Output of a DFT surrogate for known or invented materials (not calculations):

At the ML-r2SCAN+U level, Y2HgS2O14Te2 (space group P-1, triclinic) (at a temperature of 300 K) shows a lattice thermal conductivity κ_l in the c direction of 1.08 W/(m·K).
At the ML-r²SCAN level, Sn4Cu3PtSr2 (space group P-4m2, tetragonal) shows a reflectance at the local minimum of the reflection spectrum of 36.0 %.
At the ML-r²SCAN level, HgGe12 (space group I4/mmm) shows a total DOS at the Fermi energy calculated with SOC of 0.107 per eV per atom.
According to ML-r²SCAN, Ba7Ir12Mn12 (space group R-3m) has a crystal binding energy relative to isolated atoms of 4.80 eV per atom.